Neural-network predictions for materials that may not exist (not simulated directly).

According to ML-r2SCAN on a learned potential's paths, interstitial Fe (Fe_{i}) diffusion in Fe6Ge2B [Pnma] (path: the easiest) has a diffusion energy barrier of 0.58 eV.